Approximate values from a learned model for possibly hypothetical materials (not simulated directly):

Crystal & Symmetry & Method & Splitting between the lowest and second-lowest conduction bands [eV] \\
\hline
potassium tetrafluoroargentate (KAgF$_4$) & No. 140 & ML-r2SCAN meta-GGA & 0.00 \\
Na$_2$Ca$_4$Si$_4$O$_{13}$ & No. 2 & ML-r2SCAN meta-GGA & 1.31 \\
Ra$_2$(SeO$_4$)F$_2$ & No. 15 & ML-r2SCAN meta-GGA & 1.49 \\
Na$_3$MgTl$_2$Zn$_2$F$_{11}$ & No. 2 & ML-r2SCAN meta-GGA & 0.46 \\
CdTe$_3$O$_8$ & No. 15 & ML-r2SCAN meta-GGA & 0.17 \\
RbBa5HfP5 & P1 & ML-r2SCAN+rVV10 & 0.28 \\
Sr$_2$Mg$_6$Zn$_3$SnTe$_{13}$ & No. 14 & ML-r2SCAN+rVV10 & 0.13 \\
Ba3InSb3 & P63/m & ML-r2SCAN+rVV10 & 0.10 \\
C$_{12}$H$_{19}$I$_3$O$_2$ & No. 2 & ML-r2SCAN+rVV10 & 0.12 \\
Mg$_2$ScNbO$_6$ & No. 146 & ML-r2SCAN meta-GGA & 0.09 \\
Rb$_3$Ga$_2$Br$_9$ & No. 164 & ML-r2SCAN+rVV10 & 2.37 \\
Na2Tl2OCl2 & I4/mmm & ML-r2SCAN+rVV10 & 0.91 \\
Cs$_3$Zn$_2$Br$_3$Cl$_4$ & No. 51 & ML-r2SCAN+rVV10 & 0.48 \\
SrP & No. 189 & ML-r2SCAN+rVV10 & 0.11 \\
Cs3O(IrO2) & I4cm & ML-r2SCAN meta-GGA & 0.08 \\
Hf$_7$SiO$_{16}$ & No. 1 & ML-r2SCAN meta-GGA & 0.11 \\
CaBiSe2F & P4/nmm & ML-r2SCAN+rVV10 & 0.00 \\
Sm$_4$Mg$_2$Ti$_5$Co$_3$O$_{21}$ & No. 62 & ML-r2SCAN+U & 0.02 \\
YAgSnSe$_3$ & No. 63 & ML-r2SCAN meta-GGA & 0.14 \\
Li$_2$Sr$_4$Si$_4$O$_{13}$ & No. 2 & ML-r2SCAN meta-GGA & 1.11 \\
Bi2SeF4 & R-3m & ML-r2SCAN meta-GGA & 0.79 \\
K$_2$Ca$_3$Ta$_2$Ga$_2$N$_8$ & No. 52 & ML-r2SCAN meta-GGA & 0.09 \\
La3BiO4Cl4 & Amm2 & ML-r2SCAN meta-GGA & 0.34 \\
C$_5$H$_8$N$_2$O$_3$ & No. 4 & ML-r2SCAN meta-GGA & 0.01 \\
Pb3Br5Cl & C2/m & ML-r2SCAN+rVV10 & 0.25 \\
BiZnRb$_4$KTe$_2$S$_7$ & P$\bar{1}$ & ML-r2SCAN+rVV10 & 0.20 \\
Pb$_2$DyNbO$_6$ & No. 225 & ML-r2SCAN meta-GGA & 0.30 \\
Mg2ScPaO6 & R3 & ML-r2SCAN meta-GGA & 0.17 \\
Ba2TbTaO6 & I4/m & ML-r2SCAN meta-GGA & 0.00 \\
C11H16BrClNOPt & P-1 & ML-r2SCAN+rVV10 & 0.34 \\
Y2SiSe5 & P21/c & ML-r2SCAN meta-GGA & 0.05 \\
Ba2SrI6 & P-62m & ML-r2SCAN+rVV10 & 0.51 \\